Output of a DFT surrogate for known or invented materials (not simulated directly):

According to ML-r²SCAN, AgBi2CoSc4 (R-3m) has an α_s (opaque sample) of 50.5 %. According to ML-r2SCAN+rVV10, La5SbSe4 (Immm) has an α_s (opaque sample) of 52.5 %. According to ML-r²SCAN, MnOsCo6 (P4/mmm) has an α_s (opaque sample) of 34.2 %. According to ML-r²SCAN, Hf15Mg2Si10Ag3 (P-62m) has an α_s (opaque sample) of 46.5 %.